Estimated by a model fitted to DFT

surrogate HSE06 predicts that the iron–iron complex (Fe_{i}–Fe_{i}) in o-HfO2 (Pca21, orthorhombic) (remark: shallow levels aren't counted) has a triple donor level (3+/2+) above Ev of 2.48 eV.
ML-HSE06 predicts that the hafnium–chlorine complex (Hf_{B}–Cl_{i}) in BN (F-43m, cubic) (remark: shallow levels aren't counted) has an acceptor level (0/-) above Ev of 5.45 eV.